Rough figures, taken from calculations and perturbed at random

Calculations on S replacing N neighboring As replacing N in hexagonal GaN with approximate HSE06 hybrid DFT yield an association energy for neutral defects (energy released on pairing) of 0.53 eV.

Calculations on Al on Si's site next to N on O's site in HfSiO4 (space group I41/amd) with approximate HSE06 hybrid DFT yield an association energy for neutral defects (energy released on pairing) of 1.04 eV.

Calculations on Ti replacing Si neighboring Mg replacing Si in beta-Si3N4 (space group P6_3/m) with approximate HSE06 hybrid DFT yield an association energy for (Mg_Si–Ti_Si)⁻¹ formed from Mg_Si⁻¹ + Ti_Si⁰ (energy released on pairing) of 0.33 eV.

Calculations on the Zn self-interstitial neighboring Cu replacing Zn in wurtzite ZnO with approximate HSE06 hybrid DFT yield an association energy for Fermi level at the conduction band minimum (energy released on pairing) of 2.52 eV.

With approximate HSE06 hybrid DFT, we obtain for Ge replacing Si neighboring antisite C on the Si sublattice in 4H-SiC an association energy for (C_Si–Ge_Si)⁰ formed from C_Si⁰ + Ge_Si⁰ (energy released on pairing) of 0.19 eV.

Calculations on Nb replacing Hf neighboring F replacing O in baddeleyite-type HfO2 with approximate HSE06 hybrid DFT yield an association energy for Fermi level in the middle of the gap (energy released on pairing) of -0.45 eV.

With approximate HSE06 hybrid DFT, we obtain for Hf replacing Zr neighboring Ge replacing Zr in monoclinic ZrO2 an association energy for (Ge_Zr–Hf_Zr)⁺¹ formed from Ge_Zr⁺¹ + Hf_Zr⁰ (energy released on pairing) of -0.14 eV.

With approximate HSE06 hybrid DFT, we obtain for C on B's site next to a vacancy of B in h-BN (space group P63/mmc) (remark: v_B can rearrange into a lower defect) an association energy for Fermi level at the valence band maximum (energy released on pairing) of 0.35 eV.